Estimates from a network trained on simulations for real and hypothetical materials

| Compound | Space group | Theory | Localized surface plasmon resonance quality factor −ε1/ε2 at 633 nm |
|---|---|---|---|
| Y5Pd4Si6 | Immm | ML-r²SCAN | 0.0 |
| Hf6Ni5Sb | Immm | ML-r²SCAN | 0.0 |